- β-Lu2O3/β-AlGaO3 on β-Ga2O3(001): an ML model of a dielectric-dependent hybrid with spin–orbit coupling (remark: this method failed a lab check) valence band discontinuity ΔE_v (positive if higher in the first layer) 0.70 eV
- BaTiO3/Ba0.5Pb0.5Hf0.25Ti0.75O3 on Sr0.5Pb0.5Hf0.75Sn0.25O3(001): an ML model of a dielectric-dependent hybrid with spin–orbit coupling (remark: this method failed a lab check) valence band discontinuity ΔE_v (positive if higher in the first layer) -0.17 eV
- NaNbO3/Ba0.5Pb0.5TiO3 on KTaO3(001): an ML model of a dielectric-dependent hybrid with spin–orbit coupling (remark: this method failed a lab check) valence band discontinuity ΔE_v (positive if higher in the first layer) -0.74 eV
- La0.5Y0.5ScO3/BaSnO3 on SrHf0.5Sn0.5O3(001): an ML model of a dielectric-dependent hybrid with spin–orbit coupling (remark: this method failed a lab check) valence band discontinuity ΔE_v (positive if higher in the first layer) 0.57 eV
- Ba0.5Ca0.5ZrO3/PbZr0.5Ti0.5O3 on Ba0.5Ca0.5ZrO3(001): an ML model of a dielectric-dependent hybrid with spin–orbit coupling (remark: this method failed a lab check) valence band discontinuity ΔE_v (positive if higher in the first layer) -1.31 eV
- K0.5Ag0.5NbO3/AgTaO3 on K0.5Na0.5Ta0.75Nb0.25O3(001): an ML model of a dielectric-dependent hybrid with spin–orbit coupling (remark: this method failed a lab check) valence band discontinuity ΔE_v (positive if higher in the first layer) -0.16 eV
- NaTaO3/BaZr0.75Ge0.25O3 on Ca0.5Pb0.5SnO3(001): an ML model of a dielectric-dependent hybrid with spin–orbit coupling (remark: this method failed a lab check) valence band discontinuity ΔE_v (positive if higher in the first layer) 0.21 eV
- La0.5Bi0.5AlO3/NaTaO3 on AgTaO3(001): an ML model of a dielectric-dependent hybrid with spin–orbit coupling (remark: this method failed a lab check) valence band discontinuity ΔE_v (positive if higher in the first layer) 0.38 eV
- β-(Al0.625Ga0.375)2O3/β-Al1.25In0.5Ga0.25O3 on β-Ga2O3(−201): an ML model of a dielectric-dependent hybrid with spin–orbit coupling (remark: this method failed a lab check) valence band discontinuity ΔE_v (positive if higher in the first layer) -0.38 eV
- Ba0.5Ca0.5Zr0.5Hf0.5O3/SrHf0.5Sn0.5O3 on BaSnO3(001): an ML model of a dielectric-dependent hybrid with spin–orbit coupling (remark: this method failed a lab check) valence band discontinuity ΔE_v (positive if higher in the first layer) 0.15 eV
- Ba0.5Pb0.5Zr0.5Hf0.5O3/LaScO3 on SrZr0.5Hf0.5O3(001): an ML model of a dielectric-dependent hybrid with spin–orbit coupling (remark: this method failed a lab check) valence band discontinuity ΔE_v (positive if higher in the first layer) 0.42 eV
- β-AlGaO3/β-(Al0.75In0.25)2O3 on β-In0.5Ga1.5O3(010): an ML model of a dielectric-dependent hybrid with spin–orbit coupling (remark: this method failed a lab check) valence band discontinuity ΔE_v (positive if higher in the first layer) 0.27 eV